Estimates, from a fitted model

Each compound, then its ML-estimated Young's modulus [GPa]
Ti3AlON is 270
Ta0.33Al0.45Fe0.198Ru0.022 is 270
Ca0.66Ni13.34As7 is 140
As1.4P5.6Fe6 is 290
AlZnFeO4 (space group Fd-3m) is 220
GaIO4 is 59
Ti0.3Zr0.7Mo2 is 180
Re3Ta2B3N2 is 506
MnCe4Sn2GeC2 is 110
Ta2AuC is 240
Tb2Zr3Si5 is 190
BaTaSe3 is 37
Fe0.44Cu0.56 is 140
Dy2Yb2Tm2Si6O21 is 190
K5NbS8O8 is 27
Ni1.8Mn0.2FeGe (space group Fm-3m) is 120
Sr2CuPbN2 is 90
Co0.7C0.3 is 230
Dy3PbC is 150
Mn2AuC is 150
Ba0.42Co4Sb11.2Si0.8 (space group Im-3) is 140
YAgSe2 is 62
Ba11Bi2Se10 is 53
Pr0.94Ce0.06 is 37